Estimates, from a fitted model

# ML-estimated band-gap energy [eV]; ML-estimated thermal conductivity [W/(m K)]; ML-estimated Debye temperature [kelvin]; ML-estimated enthalpy of formation [eV/atom]
CuSbPbS1.51Se1.49, 1.04, 0.54, 192, -0.35
Sb2Se1.26S1.74, 1.41, 1.06, 192, -0.27
Pb2Fe(BO3)2, 2.47, 1.85, 309, -1.93
Li0.97Na0.03InS2, 3.50, 5.1, 283, -1.10
Rb2CuBr4, 1.68, 0.85, 125, -1.41
PbBi0.9Nb0.1O2I, 2.36, 0.64, 167, -1.20
Li5InO4, 4.83, 6.5, 596, -2.05
RbSc(SeS3)2, 1.96, 0.94, 197, -0.83
Ga1.85Fe0.15O3, 3.96, 7.3, 557, -2.18
BaGaCuS3, 2.60, 1.00, 283, -1.36
Cs2H4MgO2S2, 4.54, 0.97, 192, -1.34
Nd2FeSe4, 0.77, 1.19, 235, -1.63
Li0.92Zn0.2Ge1.8Ga0.08N3, 3.67, 14.5, 623, -0.51
Hf0.2Ti0.8Se2, 0.09, 2.64, 224, -1.25
Rb2SiCl6, 5.44, 0.78, 168, -1.86
NaScTe2O6, 4.21, 1.54, 306, -2.00
K2Na2Gd4Ta2O13, 4.74, 1.65, 371, -3.17
Sr6Bi5O15, 1.84, 1.43, 320, -2.14
Eu0.98Er0.02Cu2SnSe4, 1.56, 1.09, 201, -0.86
K2Cd(SiSe3)2 (#9), 2.65, 0.71, 178, -0.95
MoH6N4, 3.53, 3.73, 346, -0.17
Cs3Tb2Bi2Te2Br11, 1.75, 0.306, 124, -1.53
KSc(SO3)2 (#62), 5.66, 2.22, 352, -2.23
AlSb0.09As0.91, 1.95, 26.6, 379, -0.56